orthorhombic Ca5In2 intermetallic [No. 26], (110) slab
functional: ML-r2SCAN
work function: 2.88 eV

amorphous Hf54Al38Zr8 oxynitride with 29% N
functional: ML-r2SCAN+rVV10
remark: a learned potential made the glass
density: 7.42 g/cm³